Rough figures, taken from calculations and perturbed at random.

Based on approximate DFT (r2SCAN), the migration barrier (in all three dimensions) for Nb-vacancy-assisted migration of Nb-site vanadium in columbium (Im3̄m, bcc) is estimated at 0.73 eV.
The approximate DFT (r2SCAN) value of the migration barrier (in all three dimensions) for O-vacancy-assisted migration of O-site C in silicon(IV) oxide (P3₂21, α-quartz, q = 0, unpaired electrons: 2) (remark: The r2SCAN search in the smaller supercell gave a path whose top lies 0.2 eV above this path's highest saddle in that same cell) is about 4.7 eV.
The approximate DFT (r2SCAN) result for the migration barrier (in all three dimensions) of Sb hopping between interstitial positions in magnesium monoxide (Fm3̄m, rock-salt, q = +5) (remark: 1 of the search's elastic bands or relaxations gave no result, which could hide a lower path; In r2SCAN another form that isn't compact lies up to 0.5 eV below the one that the barrier counts from) is 4.1 eV.
With approximate DFT (r2SCAN), the migration barrier (in all three dimensions) for Cu-vacancy-assisted migration of Cu-site Ga in copper (Fm3̄m, fcc) is about 1.02 eV.
In the case of Cr hopping between interstitial positions in germanium(IV) oxide (P3₁21, α-quartz, q = +3, unpaired electrons: 3), the migration barrier (along [0 0 1]) from approximate DFT (r2SCAN) is 0.46 eV.
Approximate hybrid DFT (HSE06) migration barrier (in all three dimensions) for B hopping between interstitial positions in titanium(IV) oxide (I4₁/amd, anatase, q = +3): 1.48 eV.
When Cl migration by the vacancy mechanism in MgO (Fm-3m, rock-salt, on O's site, paired with a vacancy of O, charge +1) (remark: At the highest saddle the closed shell isn't the lowest electronic state) is treated with approximate DFT (r2SCAN), the migration barrier (in all three dimensions) is about 4.96 eV.
For In hopping between interstitial positions in gallium sesquioxide (C2/m, β-phase, q = +3) (remark: In r2SCAN a form with the displaced host atom further from the guest, or the host further rearranged, lies up to 0.2 eV below the lowest compact form), the migration barrier (along [0 1 0]) at the approximate hybrid DFT (HSE06) level of theory is 1.1 eV.
For Zn hopping between interstitial positions in ordered Si₀.₅Ge₀.₅ (F4̄3m, ordered zinc-blende, q = +2), approximate hybrid DFT (HSE06) gives the migration barrier (in all three dimensions) as 0.23 eV.
Entry for Ti hopping between interstitial positions in yttrium sesquioxide (Ia3̄, bixbyite, q = +2, unpaired electrons: 2): approximate hybrid DFT (HSE06) migration barrier (in all three dimensions) = about 2.0 eV.
For the migration barrier (along [1 0 0]) of As hopping between interstitial positions in hafnium(IV) oxide (Pca2₁, polar orthorhombic, q = -1), approximate hybrid DFT (HSE06) yields 0.4 eV.
For Mo hopping between interstitial positions in yttrium aluminium garnet (Ia3̄d, garnet, q = +3, unpaired electrons: 3), the approximate DFT (r2SCAN) migration barrier (in all three dimensions) is 2.15 eV.
The migration barrier (in all three dimensions) obtained with approximate hybrid DFT (HSE06) for Cr hopping between interstitial positions in lanthanum aluminium oxide (R3̄c, rhombohedral, q = +2, unpaired electrons: 4) is about 1.70 eV.
Applied to Al-vacancy-assisted migration of Al-site Si in aluminium (Fm3̄m, fcc), approximate DFT (r2SCAN) gives the migration barrier (in all three dimensions) as about 1.25 eV.
